Estimates for ideal, clean interfaces

Formula, Method, W_sep [J/m²]
CuAl(11-2) [C2/m]/Li(110) [Im-3m] interface, ML-r²SCAN+rVV10, 1.9
ZnSe(110) [F-43m]/RbAu(110) [Pm-3m] interface, ML-r²SCAN+rVV10, 0.6